Surrogate-model predictions

formula; functional; work of separation [J/m2]
Fm-3m Pt(100) on Pm-3m YbIn(111); ML-r2SCAN+rVV10; 3.95
Fddd TiSi2(010) on I4/mcm Co2B(101); ML-r2SCAN+rVV10; 3.72
P4/mmm CuAu(001) on a P6_3/mcm Y5Si3(0001) substrate; ML-r2SCAN+rVV10; 3.47